monolayer ZrSe2 contacted by Td-WTe2 by ML-r2SCAN+rVV10 with HSE06 band edges (remark: this method failed a lab check) => Schottky barrier to the conduction band 0.22 eV
LiCrS2 [P-3m1] by ML-r2SCAN => elastic shear modulus 45.7 GPa